Machine-learning estimates, not calculations

At the ML-estimated HSE06 level, a complex of cadmium replacing a hafnium atom and sodium on the zirconium site in HfZrO4 [Pc] (an ordered alloy) shows a pair binding energy at total charge -5 of -0.74 eV.